Estimated by a model fitted to DFT

hexagonal Na₃As(0001) with a trigonal SrGeTeO₆(0001) overlayer was studied in ML-r2SCAN+rVV10, where its ideal work of separation equals 1.4 J/m².
I4/m Ti5Se4(110) on P4/mbm Ta3B2(111) was studied in ML-r2SCAN+rVV10, where its ideal work of separation equals 2.6 J/m².